Estimated by a model fitted to DFT

formula & system & functional & migration barrier [eV] \\
\hline
zinc-blende gallium antimonide & V$_{\mathrm{Ga}}$-mediated Ag$_{\mathrm{Ga}}$ diffusion, q = +1 & ML-predicted r2SCAN & 1.41 \\
rock-salt magnesium oxide & Al$_{\mathrm{i}}$ diffusion, q = -1 & ML-estimated r2SCAN & 1.36 \\
zircon-type ZrSiO$_{4}$ & Pd$_{\mathrm{i}}$ diffusion, q = +3 & ML-predicted r2SCAN & 0.96 \\
zinc-blende ZnSe & V$_{\mathrm{Zn}}$-mediated Si$_{\mathrm{Zn}}$ diffusion, q = 0 & ML-estimated r2SCAN & 1.95 \\